| Compound | Symmetry | System | Theory | Remark | Result |
|---|---|---|---|---|---|
| (0 1 0)-oriented orthorhombic La3 Sc1 Se6 surface | Cmc21, no. 36 | - | ML-r2SCAN+rVV10 | - | surface energy per unit area 0.72 J m-2 |
| Rh (111) coating on fluorite-structured ThO2 (110) | - | - | ML-r2SCAN+rVV10 with HSE06 band edges | - | electron barrier height 3.48 eV |
| PbHfSi4O12 | C2/m | - | ML-r2SCAN+rVV10 | - | rigidity modulus 51 GPa |
| TaN (100)–single-layer PdSe2 interface | - | - | ML-r2SCAN+rVV10 | - | unrelaxed work of separation W_sep 3.73 J m-2 |
| Ca18PdTi6Ge2O36 | Fmmm | - | ML-r2SCAN | - | incompressibility 144 GPa |
| monoclinic Rh1 S3 Sb1 | P21/m, no. 11 | - | ML-r2SCAN+rVV10 | - | estimated band gap 0.15 eV |
| monoclinic Al3 Ir2 La1 | C2/m, no. 12 | - | ML-r2SCAN | - | ΔEf -0.91 eV atom⁻¹ |
| BaSb/a-ZrO2 interface, interfacial oxygen 7 nm⁻² | - | - | ML-r2SCAN | a learned potential made the glass; this method failed a lab check | metal gate effective work function 4.13 eV |
| β-Al0.25In0.5Ga1.25O3–β-AlIn0.25Ga0.75O3 heterointerface (substrate: β-Lu2O3(001)) | - | - | an ML model of a dielectric-dependent hybrid + SOC | this method failed a lab check | VBO (β-Al0.25In0.5Ga1.25O3 relative to β-AlIn0.25Ga0.75O3) 0.25 eV |
| (3 0 1)-oriented orthorhombic Cu2 Ge1 S8 Sm2 Sr2 surface | Pnma, no. 62 | from the bulk band edges | ML-HSE06 | 4f levels left out | ionization potential 5.72 eV |
| monoclinic O4 Pu1 Rb3 | P2/c, no. 13 | - | ML-r2SCAN+U | - | estimated band gap 1.59 eV |
| amorphous Ti40Zr33Hf23Y4 oxide | - | - | ML-r2SCAN | a learned potential made the glass | zero-frequency dielectric constant 24.2 |
| tetragonal TiAl (101) contact on cubic AlSb (110) | - | - | ML-r2SCAN+rVV10 with HSE06 band edges | this method failed a lab check | electron barrier height 0.80 eV |
| amorphous Si20Ge14Te66 | - | - | ML-r2SCAN+rVV10 | a learned potential made the glass | Young's modulus E 18.6 GPa |
| amorphous Ta57Hf23Sc16Si4 oxide | - | - | ML-r2SCAN | a learned potential made the glass | zero-frequency dielectric constant 17.8 |
| rhombohedral Al5 Ca2 Zn12 | R-3m, no. 166 | - | ML-r2SCAN | - | estimated band gap 0.00 eV |
| cubic LaZn (100) deposited on tetragonal CuAl2 (101) | - | - | ML-r2SCAN+rVV10 | this method failed a lab check | work of separation W_sep 2.61 J m-2 |
| amorphous Fe55B28P17 | - | - | ML-r2SCAN | a learned potential made the glass | energy of formation from the elements -0.06 eV atom⁻¹ |
| (0 1 0)-oriented orthorhombic B2 Rh2 Sr1 surface | Fddd, no. 70 | - | ML-r2SCAN | - | work function 3.81 eV |
| amorphous Ge17Te59Se24 | - | - | ML-r2SCAN+rVV10 | a learned potential made the glass | energy of formation from the elements 0.01 eV atom⁻¹ |
| amorphous 79.5SiO2·13.3B2O3·7.2P2O5 | - | - | ML-r2SCAN+rVV10 | a learned potential made the glass | mass density 2.17 g/cm^3 |
| trigonal Cu1 Ga2 Ge7 Pt8 Ta9 | P3m1, no. 156 | - | ML-r2SCAN | - | incompressibility 187 GPa |
| hexagonal Al2 Cu5 P5 Pd3 | P-62m, no. 189 | - | ML-r2SCAN+rVV10 | - | ΔEf -0.24 eV atom⁻¹ |
| tetragonal Co1 F4 Li2 | I41/amd, no. 141 | - | ML-r2SCAN+U | - | effective mass of a hole (m*h) 18.4 mₑ |